Neural-network predictions for possibly hypothetical materials.

Crystal, Symmetry, Functional, Refractive index (RI)
Ga₄Zr₃O₁₂, P1̄, ML-HSE, 2.01
Tl₂O₃, Fdd2, ML-HSE, 2.53